ML-HSE06 + spin-orbit coupling predicts that the Al0.1875Ga0.8125As0.75P0.25/In0.5Al0.5P heterojunction (substrate: InP(001)) (remark: this method failed a lab check) has a conduction band offset ΔE_c (positive if lower in the first layer) of 0.13 eV.
ML-r2SCAN predicts that CdIr2Se4 [Fd-3m] has a shear modulus of elasticity of 34.7 GPa.
ML-HSE06 + spin-orbit coupling gives the GaAs0.5Sb0.5/Al0.625Ga0.375As0.3125Sb0.6875 heterojunction (substrate: InP(001)) (remark: this method failed a lab check) a conduction band offset ΔE_c (positive if lower in the first layer) of 0.51 eV.
ML-r2SCAN+rVV10 predicts that amorphous Hf90Na10 oxynitride with 58% N (remark: a learned potential made the glass) has a density (d) of 9.60 g/cc.